Throughout this document, values are a machine-learned model's estimates of what the named functional would produce, not calculations or measurements. Some random noise has been added.

Result for Cr in an interstitial position adjacent to a substitutional O impurity at the Ge site in zinc blende Si<sub>0.5</sub>Ge<sub>0.5</sub> (ordered arrangement of the alloy atoms), surrogate hybrid DFT (HSE06) level, complex binding energy (positive if bound) for neutral pair from neutral constituents: about 1.87 eV.
With the surrogate hybrid DFT (HSE06) functional, the binding energy Eb (neutral defects, positive if bound) for Cd on Si's site next to interstitial Al in zinc-blende SiGe (F-43m, an ordered alloy) works out to 2.16 eV.
Question: For the GaPV cluster in Si (remark: all defects neutral), what is the total binding energy in surrogate hybrid DFT (HSE06)? Answer: about 3.1 eV.
For the defect in germanium made by adding aluminum at an interstitial site to the PV complex (remark: all defects neutral), the binding energy of the added interstitial at the surrogate hybrid DFT (HSE06) level of theory is 5.36 eV.
If surrogate hybrid DFT (HSE06) is used for Nᵢ–Nbᵢ in elemental silicon (Si), the resulting pairing energy for neutral defects (energy cost of separating the pair) is 1.8 eV.
With the surrogate hybrid DFT (HSE06) functional, the complex binding energy (energy released on pairing) for neutral pair from neutral constituents for Pd on Ge's site next to Re on Ge's site in zinc-blende SiGe (F-43m, an ordered alloy) works out to about 0.34 eV.
The surrogate hybrid DFT (HSE06) number for the binding energy (positive if they attract) (between neutral defects) of a pair made of a substitutional Pd impurity at the Si site and a substitutional Re impurity at the Si site (PdSi–ReSi) in zinc-blende SiGe (atomically ordered alloy) is 0.71 eV.
Note on a vacant site bordered by two C in substitutional positions in diamond-cubic germanium after capturing the Pd_i defect (remark: all defects neutral): incremental interstitial binding energy with surrogate hybrid DFT (HSE06) is 3.1 eV.
The incremental interstitial binding energy that surrogate hybrid DFT (HSE06) assigns to the silver interstitial attached to the dopant-decorated vacancy Zn4V in Ge (remark: all defects neutral) is about 2.8 eV.
For the nickel–oxygen complex (Ni(Ge)–O(i)) in diamond-cubic Ge, we find the surrogate hybrid DFT (HSE06) pairing energy (neutral defects, energy cost of separating the pair) to be 0.4 eV.
The surrogate hybrid DFT (HSE06) result for the binding energy (positive if they attract) (between neutral defects) of B on Ge's site next to interstitial Cl in diamond-cubic Ge (Fd-3m) is 0.7 eV.
Density functional theory with surrogate hybrid DFT (HSE06) puts the E_bind (neutral defects, isolated defects minus complex) for the Co–Na complex (CoGe–NaSi) in zinc-blende Si₀.₅Ge₀.₅ (alloy with ordered site occupancy) at 1.7 eV.
When the titanium interstitial paired with a substitutional magnesium atom in α-Ge is treated with surrogate hybrid DFT (HSE06), the binding energy of the complex (positive means attraction) for neutral defects is 2.1 eV.
Q: What is the surrogate hybrid DFT (HSE06) Eb for neutral pair from neutral constituents (positive means attraction) for the Ni–Zn complex (Ni_i–Zn_i) in Si? A: 0.7 eV.
Based on surrogate hybrid DFT (HSE06), the binding energy of the complex (neutral pair from neutral constituents, isolated defects minus complex) for a defect pair of Cr in an interstitial position and substitutional Ta in silicon-I is estimated at 1.8 eV.
We report the surrogate hybrid DFT (HSE06) vacancy-dopant cluster binding energy (amount by which the neutral cluster lies below all its isolated neutral parts) for a vacancy whose nearest neighbours include one Be and two Al in diamond cubic silicon (Fd$\bar{3}$m) as 4.0 eV.
